Values estimated by a neural network

ML-r²SCAN with HSE06 band edges gives In_Sr in strontium gallate (space group #11) (remark: further charges may be stable) a (0/1-) CTL above the VBM of 3.4 eV.

ML-r2SCAN predicts that KInBiSb3 (space group #62) (temperature: 300) has an isotope-pure κ_ph at T = 300 K, averaged over directions (BTE, r2SCAN) of 0.8 W/(m·K).

ML-HSE06 predicts that LiSbF8 (space group #14) has a predicted band gap E_g of 5.5 eV.

ML-r²SCAN+rVV10 with HSE06 band edges predicts that Cu2GeS3(010) contacted by SrAg5(0001) (remark: this method failed a lab check) has a Schottky barrier to the conduction band of 0.4 eV.

ML-r2SCAN predicts that the (210) surface of sodium tetrafluoroaurate (space group #140) has a specific surface energy of 0.3 J m-2.

ML-r2SCAN predicts that Na2NpTaN4 (space group #10) has an isotope-pure κ_ph at T = 300 K, averaged over directions (BTE, r2SCAN) of 7 W/(m·K).

ML-r2SCAN predicts that Y4CoSe3 (space group #139) has a heat of formation of -1.5 eV atom⁻¹.

ML-r²SCAN+rVV10 gives CsLiHfI6 (space group #2) a hole effective mass m_p* of 1.9 mₑ.

ML-r²SCAN and HSE06 predicts that LaYW2N6 (space group #7) has a total (electronic + ionic) dielectric constant of 58.

ML-r²SCAN+rVV10 gives I-42d AgInTe2(001) on Fm-3m CaO(100) (remark: this method failed a lab check) a work of separation (WoS) of 0.3 J m-2.

ML-r²SCAN with HSE06 band edges predicts that a PdPb2/Si(111) Schottky contact (remark: this method failed a lab check) has a Schottky barrier to the conduction band of 0.7 eV.

ML-r²SCAN, without spin-orbit coupling, over all directions predicts that Zn2Sn3O8 (space group #212) has an electron effective mass of 0.27 mₑ.

ML-HSE06 gives Li3Tb5Te8 (space group #166) (remark: 4f levels left out) a predicted band gap E_g of 0.0 eV.

ML-r2SCAN gives AlIr2O6 (space group #122) a heat of formation of -1.4 eV atom⁻¹.

ML-r2SCAN predicts that a NbCrN/O-terminated diamond(111) Schottky contact has an interface energy per unit area of -6.4 J m-2.

ML-r2SCAN predicts that Ta6Cr2B2Mo (space group #123) has a free-carrier plasma frequency of 3.7 eV.